Estimated by a model fitted to DFT

1. I-43d Y2C3(100) on Pnma LaAsTe(001): ML-predicted r²SCAN+rVV10 (remark: this method failed a lab check: work of separation) separation work 1.7 J/m2
2. Gd3BiO3 (20-1) grown on Si (111): ML-predicted r²SCAN+rVV10 separation work 2.4 J/m2
3. HfH2 (112) grown on Fe2O3 (10-11): ML-predicted r²SCAN+rVV10 (remark: this method failed a lab check: work of separation) separation work 2.8 J/m2
4. Ir2Si (001) grown on YIr2 (100): ML-predicted r²SCAN+rVV10 separation work 4 J/m2
5. MoSi2 (110) grown on TiTc (110): ML-predicted r²SCAN+rVV10 separation work 4.9 J/m2
6. I4/mcm W2B(101) on P63/mmc CaIn2P2(0001): ML-predicted r²SCAN+rVV10 (remark: this method failed a lab check: work of separation) separation work 2.5 J/m2
7. Ag (001) on top of GaN (10−10): ML-predicted r²SCAN+rVV10 (remark: this method failed its lab check) ideal work of separation (W_sep) 1.4 J/m2
8. I41/amd ScVO4(100) on R-3m GaGeTe(0001): ML-predicted r²SCAN+rVV10 separation work 0.3 J/m2
9. SnSe (100) (Pnma) grown on rhombohedral MoS2 (0001): ML-predicted r²SCAN+rVV10 separation work 0.3 J/m2
10. MnPt (110) grown on HoRh (100): ML-predicted r²SCAN+rVV10 separation work 3.9 J/m2
11. Ta3B2 (110) grown on ScNi2 (111): ML-predicted r²SCAN+rVV10 separation work 4.7 J/m2
12. MnAs (10-10) grown on TiIr3 (100): ML-predicted r²SCAN+rVV10 separation work 3.4 J/m2
13. ZrMo2 (111) grown on SmSI (0001): ML-predicted r²SCAN+rVV10 (remark: this method failed a lab check: work of separation) separation work 0.9 J/m2
14. CaAl4O7 (110) grown on YNbO4 (010): ML-predicted r²SCAN+rVV10 separation work 1.5 J/m2
15. I-42m Cu2ZnGeSe4(101) on I-42d CuInSe2(101): ML-predicted r²SCAN+rVV10 separation work 1.4 J/m2
16. PdCoO2 (0001) grown on Li3P (10-10): ML-predicted r²SCAN+rVV10 (remark: this method failed a lab check: work of separation) separation work 2.3 J/m2
17. Na (110) grown on Ru (10-10): ML-predicted r²SCAN+rVV10 separation work 1.8 J/m2
18. Mo3Al2C (110) grown on Bi2S3 (100): ML-predicted r²SCAN+rVV10 (remark: this method failed a lab check: work of separation) separation work 1.7 J/m2
19. ErAs (100) grown on Sr3P4 (110): ML-predicted r²SCAN+rVV10 (remark: this method failed a lab check: work of separation) separation work 0.9 J/m2
20. TiGa3 (112) grown on Ru2Si (001): ML-predicted r²SCAN+rVV10 separation work 3.7 J/m2
21. ZnSb2O6 (100) grown on InSb (100): ML-predicted r²SCAN+rVV10 separation work 0.8 J/m2
22. Li3P (10-10) grown on SrCuAs (10-12): ML-predicted r²SCAN+rVV10 separation work 0.8 J/m2
23. Nb3Al2C (100) grown on Nb3B2 (100): ML-predicted r²SCAN+rVV10 separation work 4.3 J/m2
24. Nb (110) grown on BaO2 (001): ML-predicted r²SCAN+rVV10 (remark: this method failed a lab check: work of separation) separation work 5.6 J/m2
25. Cu3Sn (100) grown on rhombohedral CuAlO2 (11-20): ML-predicted r²SCAN+rVV10 (remark: this method failed a lab check: work of separation) separation work 1.1 J/m2
26. Ta2C (01-11) grown on Sr2Si (001): ML-predicted r²SCAN+rVV10 (remark: this method failed a lab check: work of separation) separation work 1.6 J/m2
27. Pm-3n Nb3Sn(100) on Fm-3m ThSe(100): ML-predicted r²SCAN+rVV10 separation work 2.1 J/m2
28. TaSe3 (001) grown on CdP2 (010): ML-predicted r²SCAN+rVV10 (remark: this method failed a lab check: work of separation) separation work 0.6 J/m2
29. Fm-3m InTe(110) on I-42m Cu2HgGeS4(110): ML-predicted r²SCAN+rVV10 (remark: this method failed a lab check: work of separation) separation work 0.6 J/m2
30. ZrSiSe (001) grown on FeSe2 (101): ML-predicted r²SCAN+rVV10 (remark: this method failed a lab check: work of separation) separation work 0.3 J/m2
31. Ir (110) grown on ScPt3 (100): ML-predicted r²SCAN+rVV10 separation work 4.7 J/m2
32. In (001) grown on ScNi2 (100): ML-predicted r²SCAN+rVV10 separation work 2.9 J/m2